Machine-learning estimates (not simulated directly)

In2ZnBeAs2Te2 (110) (P222_1, No. 17) | ML-DFT (r2SCAN) | ionization potential 5.3 eV
cadmium selenide (CdSe) (P6_3mc, No. 186), (10-10) slab | ML-r2SCAN+rVV10 | ionization potential 5.9 eV
potassium bismuthide (K3Bi) (P6_3/mmc, No. 194), (10-13) slab | ML-r2SCAN+rVV10 | ionization potential 2.4 eV
CsBS2 (Immm), (011) surface | ML-r2SCAN+rVV10 | ionization potential 5.1 eV
SnBiF7 (001) (P2_1, No. 4) | ML-DFT (r2SCAN) | ionization potential 9.5 eV
ordered Sc0.8In0.2N (100) (I4/mmm, No. 139) | ML-DFT (r2SCAN) | ionization potential 3.8 eV
In2Zn2SbTe2As (101) (P-1, No. 2) | ML-DFT (r2SCAN) | ionization potential 5.1 eV
LiGaC (R-3m), (0001) surface | ML-DFT (r2SCAN) | ionization potential 2.6 eV
AlCuLa2S5 (010) (Cmc2_1, No. 36) | ML-DFT (r2SCAN) | ionization potential 5.4 eV
orthorhombic MnCu2GeSe4 (010) | ML-DFT (r2SCAN) | ionization potential 5.1 eV
Ga2ZnSe2S2 (100) (C2, No. 5) | ML-r2SCAN+rVV10 | ionization potential 6.2 eV
Ga3Tl2Mn4Sr6Br25 (001) (I4/mcm, No. 140) | ML-r2SCAN+rVV10 | ionization potential 6.3 eV